ML-r2SCAN+rVV10 gives the (110) surface of CuGaTe2 in I-42d (from the bulk band edges) an ionization potential of 4.76 eV. ML-HSE06 + spin-orbit coupling gives the SiGe (71.875% Ge)–SiGe (3.125% Ge) heterointerface, (001) orientation, at the in-plane lattice constant of Si0.34375Ge0.65625 (remark: this method failed a lab check) a CBO (second layer − the first layer) of -0.63 eV. ML-r2SCAN gives ZnO(10-10) covered by CoSi an interface energy E_int of 1.64 J/m². ML-r2SCAN+U gives cobalt protactinium oxide (Co3PaO6) in P-1, triclinic an average electron effective mass of 3.8 m_0. ML-r2SCAN+rVV10 with HSE06 band edges predicts that a cuprite Cu2O(110)/hexagonal MoSe2(0001) junction has a VBO (film − the substrate) of 0.32 eV. ML-r2SCAN predicts that CoAl2S4 in Imma has a modulus of rigidity of 49.0 GPa. ML-r2SCAN+rVV10 predicts that amorphous Te0.45Sb0.24Zn0.21S0.1 (remark: a learned potential made the glass) has a Young's modulus of elasticity of 25.8 GPa. ML-r2SCAN+rVV10 predicts that the bcc Mo(110)/cubic CaSe(100) interface (remark: this method failed a lab check) has a work of separation W_sep of 1.25 J/m². ML-r2SCAN gives yttrium copper tin antimonide (Y2Cu2SnSb2) in P21, monoclinic a modulus of rigidity of 45.4 GPa. ML-r2SCAN predicts that a (010) slab of Mg-Ag-Zn compound MgAg2Zn4 in Cm, monoclinic has a γ_surf of 0.94 J/m². ML-r2SCAN+rVV10 gives a (170) slab of Na-Pd-Al compound NaPd2Al in Cmcm, orthorhombic a γ_surf of 1.00 J/m². ML-r2SCAN gives a (11-1) slab of manganese osmium oxide (MnOs2O6) in C2/m, monoclinic a γ_surf of 1.24 J/m². ML-r2SCAN+rVV10 gives amorphous Sb0.52Se0.19Ge0.15Te0.14 (remark: a learned potential made the glass) a mass per unit volume of 5.72 g/cm³. ML-r2SCAN predicts that the (Nb_Ti + Ti_Nb) defect complex in titanium niobium arsenide (Ti5Nb5As6) in Amm2, orthorhombic (charge: 0) has a ΔE for site exchange of a nearby atom pair of 0.15 eV. ML-r2SCAN predicts that a (001) slab of calcium tantalum oxide (CaTa2O6) in Pbcn, orthorhombic (from the bulk band edges) has an ionization potential of 7.96 eV. ML-r2SCAN predicts that silver manganese fluoride (Ag5Mn2F12) in I41/acd, tetragonal has an average electron effective mass of 5.1 m_0. ML-r2SCAN gives the (110) surface of ZnAl16Sn7O32 in Pm (from the bulk band edges) an ionization potential of 6.19 eV. ML-r2SCAN predicts that the Zr2SiN4 (10-1) surface in P21/c, monoclinic (from the bulk band edges) has an ionization potential of 4.91 eV. ML-r2SCAN+rVV10 predicts that amorphous Ga40Ge16Se44 (remark: a learned potential made the glass) has a Young's modulus of elasticity of 52.3 GPa. ML-r2SCAN+rVV10 with HSE06 band edges predicts that an orthorhombic LiB3O5(100)/tetragonal HgCdTe2(001) [zincblende (100)] junction has a VBO (film − the substrate) of -4.70 eV. ML-r2SCAN+rVV10 predicts that CaMgZn8Se5S5 in Cmc21, orthorhombic (temperature: 300) has an average LTC at 300 K excluding isotope scattering, from r2SCAN Boltzmann transport calculations of 6.6 W/m·K. ML-r2SCAN predicts that a (211) slab of strontium magnesium fluoride (SrMg3F8) in Pm-3m, cubic (from the bulk band edges) has an ionization potential of 9.01 eV. ML-HSE06 predicts that K2NdSbS4 in Cm, monoclinic (remark: 4f levels left out) has a predicted Eg of 2.13 eV. ML-r2SCAN gives lithium niobium sulfide (Li3NbS4) in I-43m, cubic a high-frequency dielectric constant ε∞ (r2SCAN) of 6.91.